Within ML-r²SCAN, Co<sub>35</sub>Nb<sub>24</sub>Ni<sub>22</sub>Si<sub>19</sub> metallic glass (remark: a learned potential made the glass; the modulus is about 15% above a fully relaxed glass's) is found to have a Young's modulus of 168 GPa.

Within ML-r²SCAN, a (01-11) slab of trigonal GaAl<sub>3</sub>O<sub>6</sub> (gallium aluminum oxide) (P-3m1) (from the bulk band edges) is found to have an ionization potential of 7.52 eV.

A (110) slab of orthorhombic NaCa<sub>2</sub>ScO<sub>4</sub> (sodium calcium scandium oxide) (Cmmm) (from the bulk band edges) was studied in ML-HSE, where its ionization potential equals 4.76 eV.

Within ML-HSE, Sr2HgO3 (R-3m) is found to have a formation energy of -2.01 eV/atom.

Within ML-r2SCAN+rVV10 with HSE06 band edges, a PtSe<sub>2</sub> (0001) contact on t-ZrO<sub>2</sub> (100), coincidence cell 2 (remark: this method failed a lab check) is found to have an electron barrier of 3.61 eV.

Within ML-HSE06 with spin–orbit coupling, the Hg<sub>0.25</sub>Zn<sub>0.4375</sub>Cd<sub>0.3125</sub>Se/HgMgS (56.25% Hg) heterojunction on ZnSe(001) (remark: this method failed a lab check) is found to have a hole barrier from the first layer into the second of 0.71 eV.

Sc3Al5O12 (Ia-3d) was studied in ML-r²SCAN, where its mean linear thermal expansion at 300 K equals 8.0 ppm/K.

Within ML-r2SCAN+rVV10, Tl4Nb2S11 (P-1) is found to have a hole mass of 2.27 m_e.

triclinic C<sub>10</sub>H<sub>21</sub>NO<sub>7</sub>Zn (P-1) was studied in ML-r2SCAN+rVV10, where its static dielectric constant equals 4.16.

Vacancy-mediated O self-diffusion in tetragonal PbO (lead oxide) (P4/nmm) (ion charge: -2, path: the easiest) was studied in ML-r2SCAN+rVV10 on a learned potential's paths, where its migration barrier equals 0.47 eV.

Within ML-HSE, orthorhombic S1 Sn1 Te2 Y4 (Imma) is found to have an estimated band gap of 0.00 eV.

Within ML-r²SCAN, tetragonal Sc<sub>2</sub>Rh<sub>4</sub>Ir<sub>2</sub>Ge (scandium rhodium iridium germanide) (I4/mmm) is found to have a formation energy of -0.75 eV/atom.

SnSb<sub>2</sub>Te<sub>4</sub> (0001) with an AlN (11-20) overlayer was studied in ML-r2SCAN+rVV10 (remark: this method failed a lab check), where its work of separation equals 0.41 J/m².

Within ML-HSE, tetragonal Cd2 In1 Mg3 N12 Zr6 (I4/mmm) is found to have an estimated band gap of 0.00 eV.

Within an ML model of the study of a defect (r2SCAN, against HSE06's band edges), the point defect C<sub>i</sub> in orthorhombic Ga1 Mg1 N1 O1 (Pca2<sub>1</sub>) (remark: further charges may be stable) is found to have a defect's formation energy in mid-gap, under the growth that favours it of 5.19 eV.

YTe on a BeTe (001) substrate was studied in ML-r²SCAN, where its interface energy equals -0.41 J/m².

tetragonal Y-Ir-Bi compound Y<sub>5</sub>Ir<sub>2</sub>Bi (I4/mcm) was studied in ML-r2SCAN+rVV10, where its bulk modulus equals 72 GPa.

Within ML-r²SCAN, LaCo6Mg6 (Immm) is found to have a bulk modulus of 78 GPa.

the InGaAs (31.25% In)/In<sub>0.4375</sub>Al<sub>0.0625</sub>Ga<sub>0.5</sub>As heterojunction on GaAs(001) was studied in ML-HSE06 with spin–orbit coupling (remark: this method failed a lab check), where its electron barrier from the first layer into the second equals 0.03 eV.

Within ML-HSE06 on a learned potential's paths, diffusion of interstitial S in orthorhombic YInHfS<sub>4</sub> (yttrium indium hafnium sulfide) (Cmcm) (path: the easiest) is found to have a migration barrier of 0.89 eV.

Within ML-r2SCAN+rVV10 with HSE06 band edges, Pb (111)/SiO<sub>2</sub> (101) (α-cristobalite type) is found to have an electron barrier of 3.36 eV.

A (0001) slab of rhombohedral CsBe<sub>2</sub>VF<sub>8</sub> (cesium beryllium vanadium fluoride) (R-3) was studied in ML-RPBE, where its adsorption energy of N by RPBE equals 2.43 eV.

Within ML-r²SCAN, Si and Al on each other's sites in hexagonal Ba<sub>5</sub>Al<sub>5</sub>Si (barium aluminum silicide) (P-6m2) (charge: 0) is found to have an energy to exchange two nearby atoms of 0.42 eV.

Within ML-r2SCAN with HSE06's shift, amorphous Zr70Ti16Si14 oxide (remark: a learned potential made the glass; this method failed a lab check) is found to have an estimated Tauc gap of 4.50 eV.

the AlPSb (25% Sb)/SiGe (40.625% Ge) heterojunction on GaAs(001) was studied in ML-HSE06 with spin–orbit coupling (remark: this method failed a lab check), where its electron barrier from the first layer into the second equals -0.07 eV.

Within ML-r²SCAN, the neutral point defect Va<sub>Hf</sub> in tetragonal HfCo<sub>2</sub>Ge<sub>2</sub> (hafnium cobalt germanide) (I4/mmm) (Hf-rich regime) is found to have a formation energy of 2.66 eV.

cubic Ge3 P4 (P-43m) was studied in ML-r2SCAN+rVV10, averaged at 300 K, where its mean hole mass equals 0.40 mₑ.

Within ML-r²SCAN, triclinic TbTa<sub>3</sub>O<sub>9</sub> (terbium tantalum oxide) (P-1) is found to have a formation energy of -3.30 eV/atom.

Within ML-r2SCAN+rVV10, amorphous 56.1ZrO<sub>2</sub>–17Ta<sub>2</sub>O<sub>5</sub>–26.9HfO<sub>2</sub> (mol%) (remark: a learned potential made the glass) is found to have a formation energy of -3.48 eV/atom.

tetragonal CsK<sub>2</sub>CdI<sub>5</sub> (cesium potassium cadmium iodide) (I4/mcm) was studied in ML-r2SCAN+rVV10, where its formation energy equals -1.40 eV/atom.

Within ML-r²SCAN, cubic Al4 As3 P1 (P-43m) (at 300 kelvin) is found to have an isotopically pure lattice thermal conductivity of 65 W/(m K).

Within ML-r²SCAN, tetragonal Ca1 Dy4 O16 Sr3 Y4 (I4mm) is found to have a shear modulus of 56 GPa.